PdAg2P2O7 (#15); ML-r²SCAN; F_vib(50 K): 79.3 meV/atom
Pd8CaP2 (#12); ML-r²SCAN; reflectance at a wavelength of 450 nm: 50.8 %